Rough figures, taken from calculations and perturbed at random.

In approximate r2SCAN+rVV10 with HSE06 band edges, the ΔEv (MoSe2 relative to Bi2Te2S) associated with Bi2Te2S on MoSe2 (remark: this method failed a lab check: barrier for holes) is about -0.28 eV.
Turning to Li_i at the Si0.5Ge0.5/Ge(001) heterointerface (2D concentration of 1.55×10¹⁴ atoms per cm²) (remark: the alloy is an ordered stand-in), the approximate HSE06 energy of an interstitial at the interface relative to the main interface site amounts to 0.05 eV.
Note that the approximate dielectric-dependent hybrid + spin-orbit coupling ΔEc (β-In0.25Ga1.75O3 relative to β-Al0.25In0.5Ga1.25O3) for the β-Al0.25In0.5Ga1.25O3/β-In0.25Ga1.75O3 interface, (−201) orientation, at the in-plane lattice constant of β-Al0.25In0.5Ga1.25O3 is 0.04 eV.
Note on In_Si at the a-Ti0.33Si0.67/Si contact (plane 2, site 1, 4 Si neighbours, sample 4): E_seg relative to the bulk with approximate r2SCAN (VASP, relaxed) is -0.1 eV.
Note that the approximate HSE06 binding energy (Fermi energy at mid-gap, energy released on pairing) for a defect pair of a substitutional S impurity at the O site and a substitutional Ti impurity at the Ga site in β-Ga2O3 (C2/m) is about -0.33 eV.
Estimated band offset shift (Al0.25Ga0.75N − GaN) for In in place of Al or Ga at the interface of Al0.25Ga0.75N on GaN(0001) (2.85×10¹⁴ per cm²) (approximate HSE06): about -0.10 eV.
For a defect pair of the Ga vacancy and interstitial H in monoclinic InGaZnO4 (P2/m, atomically ordered alloy) (remark: the host may rearrange around v_Ga–H_i(+1)), the (+/2-) defect level above the top of the valence band at the approximate PBE0 level of theory is about 2.05 eV.
Note on a defect pair of a substitutional N impurity at the O site and interstitial H in bixbyite In2O3 (remark: N_O–H_i(+6) is lower with its parts further apart; N_O–H_i(+6) may not be converged; the host may rearrange around N_O–H_i(+6)): metastable (6+/5+) defect level above the top of the valence band with approximate r2SCAN is -0.73 eV.
Property: binding energy (neutral pair from neutral constituents, energy released on pairing); system: a defect pair of a substitutional Ca impurity at the La site and the O vacancy in rhombohedral perovskite LaAlO3; approximate HSE06 value: about 3.13 eV.
The approximate PBE0 result for the (2+/0) defect level above the top of the valence band of B on Be's site next to interstitial H in wurtzite BeO (P63mc) is about 4.71 eV.
